# Values estimated by a neural network (not first-principles results)

When AgSbS<sub>2</sub> (C2/c) (absolute temperature 300 K) is calculated with ML-r²SCAN+rVV10, the heat capacity weighted anharmonic linewidth percent of frequency is 5.06.
When titanium ruthenium antimonide (Ti<sub>4</sub>Ru<sub>7</sub>Sb<sub>6</sub>) (Im-3m) is calculated with ML-DFT (r2SCAN), the lowest plasmon is 19.6 eV.
When calcium zinc arsenide (Ca<sub>2</sub>ZnAs<sub>2</sub>) (P3m1) is calculated with ML-DFT (r2SCAN), the distance to the next valence band is 0.007 eV.
We ran ML-DFT (r2SCAN) on scandium tantalum carbide (ScTa<sub>3</sub>C<sub>4</sub>) (Amm2) and found that its mean phonon frequency is 390 cm-1.
When La2SmAlO6 (Cm) is calculated with ML-r²SCAN with spin–orbit coupling (remark: 4f levels left out), the r2SCAN gap with the coupling is 4.41 eV.
We ran ML-DFT (r2SCAN) on the Sc-Nb-Fe-Al compound ScNbFeAl<sub>3</sub> (R3m) and found that its reflectance (650 nm) is 54.8 %.
When tetragonal lanthanum zinc niobium oxide (La2ZnNbO) (#123) is calculated with ML-r²SCAN+rVV10, the reflectance (450 nm) is 57.6 %.
We ran ML-r²SCAN+rVV10 on C<sub>36</sub>H<sub>36</sub>In<sub>2</sub>O<sub>2</sub>S<sub>2</sub>V (P1) and found that its hole density of states mass is 11.1 m_e.